Calculated results with some random noise added

compound; symmetry; case; theory; remark; result
wurtzite AlN; P63mc; C on N's site next to S on N's site; approximate HSE; -; pair binding energy for (C_N–S_N)^× from C_N′ + S_N^• (positive means attraction) 0.41 eV
Al2O3; R-3c; Si migration by the vacancy mechanism, corundum, on Al's site, paired with a vacancy of Al, charge -2; approximate HSE; -; migration barrier in the (0 0 1) plane 2.35 eV
gallium nitride; -; Be_Ga-Sn_Ga associate; approximate HSE; -; pair binding energy for Fermi energy at the valence band edge (positive means attraction) -0.12 eV
4H-silicon carbide; -; As_Si-Mg_Si associate; approximate HSE; -; pair binding energy for (As_Si–Mg_Si)′ from As_Si^• + Mg_Si′′ (positive means attraction) 1 eV
monoclinic zirconia; -; Hf_Zr-V_O associate; approximate HSE; -; pair binding energy for Fermi energy at mid-gap (positive means attraction) 0.24 eV
indium phosphide; -; Mg_In-H_i associate; approximate HSE; -; pair binding energy for (Mg_In–H_i)^× from Mg_In′ + H_i^• (positive means attraction) 0.64 eV
silicon; -; In_Si-Co_i associate; approximate HSE; at or just beyond a band edge in HSE06; (+/0) charge transition level above the VBM -0.38 eV
hexagonal lanthanum oxide; P-3m1; F_O-Ge_La associate; approximate HSE; the host may rearrange around F_O–Ge_La(-2); (0/2−) charge transition level above the VBM 4.4 eV
baddeleyite-type hafnium oxide; -; In_Hf-Sr_Hf associate; approximate HSE; -; pair binding energy for Fermi energy at mid-gap (positive means attraction) -0.42 eV
zircon-type hafnium silicate; -; F_O-P_Si associate; approximate HSE; -; pair binding energy for Fermi energy at mid-gap (positive means attraction) -1.33 eV
cubic cuprous oxide; Pn-3m; point defect V_Cu; approximate HSE; the host may rearrange around v_Cu(0); (0/−) charge transition level above the VBM -0.1 eV
zinc-blende GaSb; F-43m; Ga on Sb's site next to Si on Sb's site; approximate HSE; -; pair binding energy for Fermi energy at the conduction band edge (positive means attraction) -0.67 eV
orthorhombic disilicon dinitride oxide; Cmc21; point defect V_Si; approximate HSE; "the host may rearrange around v_Si(-2); v_Si can rearrange into a lower defect"; (0/2−) charge transition level above the VBM 3.19 eV
cubic boron nitride; F-43m; Mg_B-V_N associate; approximate HSE; -; (0/−) charge transition level above the VBM 4.71 eV
beta-silicon nitride; P63/m; O_N-P_Si associate; approximate HSE; "some electrons of O_N–P_Si(-4) may be the host's own; O_N–P_Si(-4) may not be converged; the host may rearrange around O_N(-3); some electrons of O_N(-3) may be the host's own; some electrons of P_Si(-3) may be the host's own"; pair binding energy for Fermi energy at the conduction band edge (positive means attraction) -0.19 eV
monoclinic HZO; Pc; N_O-N_O associate, chemically ordered alloy; approximate HSE; -; (3+/2+) charge transition level below the CBM 3.26 eV
β-Ga2O3; C2/m; N on O's site next to a vacancy of O; approximate HSE; -; pair binding energy for Fermi energy at the conduction band edge (positive means attraction) 0.42 eV
monoclinic IGZO; P2/m; Al_Zn-V_Zn associate, chemically ordered alloy; approximate HSE; the host may rearrange around v_Zn(0); pair binding energy for neutral pair from neutral constituents (positive means attraction) 2.89 eV
gallium arsenide; -; Si_As-Zn_Ga associate; approximate HSE; -; pair binding energy for (Si_As–Zn_Ga)^× from Si_As′ + Zn_Ga′ + 2 h⁺ (positive means attraction) 0.12 eV
alpha-SnO; P4/nmm; K on Sn's site next to Na on Sn's site; approximate HSE; -; pair binding energy for Fermi energy at the conduction band edge (positive means attraction) -0.66 eV
α-quartz SiO2; P3221; Al on Si's site next to Sn on Si's site; approximate HSE; -; pair binding energy for (Al_Si–Sn_Si)^• from Al_Si^• + Sn_Si^× (positive means attraction) -0.04 eV
zinc oxide; -; Fe interstitial migration, charge state +3, unpaired electrons: 5; approximate HSE; In r2SCAN a form with the displaced host atom further from the guest, or the host further rearranged, lies up to 0.3 eV below the lowest compact form; migration barrier in the (0 0 1) plane 1.4 eV
cubic indium oxide; -; Mo_In-Sn_In associate; approximate HSE; -; pair binding energy for Fermi energy at the conduction band edge (positive means attraction) -0.59 eV
rutile tin dioxide; P42/mnm; point defect Mg_Sn; approximate HSE; -; (−/2−) charge transition level above the VBM 1.36 eV